| formula | symmetry | system | method | remark | result |
|---|---|---|---|---|---|
| a-Bi–In–Se (17 at.% Bi, 11 at.% In and 72 at.% Se) | - | - | ML-r2SCAN+rVV10 | a learned potential made the glass | mean bond length 2.634 Å |
| sodium niobate | I4/m | - | ML-r2SCAN | - | estimated least direct gap 4.15 eV |
| calcium rhodium gallium germanide (CaRh2GaGe) | P4/nmm | - | ML-r2SCAN | - | least unscreened plasma energy over polarisations 3.93 eV |
| ZnBe4S4Se | R3m | - | ML-r2SCAN | - | cohesive energy 4.20 eV/atom |
| YTl2TeBr10 | P-1 | - | ML-r2SCAN+rVV10 and r2SCAN | - | mean longitudinal polar phonon 15.2 meV |
| pyrochlore Tl2Mn2O7 | - | - | ML-r2SCAN+U | - | Curie Weiss temperature 87 K |
| Sr3Y2UZnP8 | C2/c | at 300 K | ML-r2SCAN+rVV10 | - | lattice thermal diffusivity 2.05 mm²/s |
| GaGe3N5 | P63/mmc | - | ML-r2SCAN shifted to the HSE06 gap | - | refractive index at 589 nm 2.31 |